* V12PtPd3 (Pmmm): ML-DFT (r2SCAN) absorption cross section per particle volume (C_abs/V) for a small sphere immersed in water, 700 to 1350 nm 2.77 μm²/μm³